About these data: all values are estimated by a machine-learned model of the named method and are neither calculated nor measured. Some random noise has been added.

The neutral-pair binding energy (positive when the pair is more stable than its separate neutral parts) for the 1NN complex of one Sb atom in place of a host O atom with interstitial Zr in bixbyite In2O3, according to ML-HSE06, is 0.9 eV.
The ML-HSE06 functional places the binding energy (separated minus paired, all defects neutral) for a complex of one B atom in an interstitial position and a single O interstitial at nearest-neighbour separation in zinc-blende GaAs at 2.7 eV.
For the nearest-neighbour pair of Fe at an interstitial site and Au on the Be sublattice in BeO (P63mc) (remark: all defects neutral), the binding energy expected from ML-HSE06 is 6.9 eV.
Our ML-HSE06 estimate of the pairing energy (isolated neutral defects minus neutral pair, positive if bound) for a single Y atom replacing Ga as a nearest neighbour of Sb on the O sublattice in crystalline InGaZnO4, with Ga and Zn ordered in rows is about -0.3 eV.
In the ML-HSE06 description of substitutional Li on the Al site immediately neighbouring one P atom in place of a host O atom in α-Al2O3, the binding energy (cost of moving the two defects far apart, all species neutral) is 3.1 eV.
The short answer is that the ML-HSE06 binding energy for rhombohedral LaAlO3 with an interstitial vanadium atom sitting right next to an extra Ti atom between lattice sites (remark: all defects neutral) is 1.9 eV.
With the ML-HSE06 functional, the neutral-pair binding energy for a single Br atom replacing O as a nearest neighbour of a single Zn vacancy in crystalline InGaZnO4, with Ga and Zn ordered in rows works out to 4.6 eV.
If ML-HSE06 is used for the As-on-O substitution with In at a site normally held by Ce as its nearest neighbour in fluorite CeO2, the resulting binding energy (separated minus paired, all defects neutral) is 2.15 eV.
ML-HSE06 | a pair of adjacent defects in GaN comprising a single W atom replacing Ga and Pd occupying one Ga site | pair binding energy (neutral charge states, negative if unbound) | 1.72 eV
In the ML-HSE06 description of the nearest-neighbour pair of the Ta_Be substitutional defect and Cr substituting for Be in BeO (P63mc) (remark: all defects neutral), the defect-defect binding energy is about 1.6 eV.
For substitutional Cl on the O site as a nearest neighbour of a single Zn atom replacing Sn in SnO (P4/nmm), we find the ML-HSE06 neutral binding energy (referenced to the two isolated neutral defects, positive if pairing is favoured) to be 1.4 eV.
ML-HSE06 predicts the binding energy (neutral pair relative to its separate neutral parts, positive if bound) for the nearest-neighbour pair of one Na atom adsorbed on the sheet and Mn at a site normally held by Te in monolayer MoTe2 to be 1.65 eV.
Note that the ML-HSE06 binding energy (drop in energy from two distant neutral defects to one neutral pair) for Y2O3 (Ia-3) containing an extra Cu atom between lattice sites and interstitial Al as nearest neighbours is 0.5 eV.
If ML-HSE06 is used for the Ru-on-Si substitution in the first coordination shell of Ag occupying one Si site in HfSiO4, the resulting neutral-state binding energy is 0.9 eV.
We consider the nearest-neighbour configuration of a single Li atom replacing La and the Au interstitial in La2O3 (remark: all defects neutral), for which the ML-HSE06 defect-defect binding energy is about 2.9 eV.
For substitutional H on the N site paired with an extra Fe atom between lattice sites at nearest-neighbour distance in wurtzite AlN, ML-HSE06 gives the pair binding energy (neutral charge states, negative if unbound) as 3.9 eV.
For the 1NN complex of an extra Zn atom between lattice sites with Br on the O sublattice in α-Al2O3 (remark: all defects neutral), the defect-defect binding energy expected from ML-HSE06 is -1.3 eV.
The ML-HSE06 number for the pair dissociation energy (energy needed to split the neutral pair into isolated neutral defects) of the first-neighbour pair formed by the Hf_i defect and W at an interstitial site in bulk 2H-WSe2 is 1.1 eV.
